Compound, Space group, Functional, Predicted bandgap [eV]
N3NbO3, Pm, ML-DFT (r2SCAN), 2.24
AlSb2Te6, P4_2/mnm, ML-DFT (r2SCAN), 0.00
LaEu2Ga9Ge2Rh6, I-42m, ML-DFT (r2SCAN), 0.00
copper gold antimonide CuAu14Sb, Amm2, ML-DFT (r2SCAN), 0.00
MgZr2Co3 intermetallic, P4/mmm, ML-DFT (r2SCAN), 0.00
AgCl6SbSr, P-31c, ML-r²SCAN+U, 3.02
HfPd6Cu5 intermetallic, Cmmm, ML-DFT (r2SCAN), 0.00
Ag2O6SbV, P-1, ML-DFT (r2SCAN), 1.67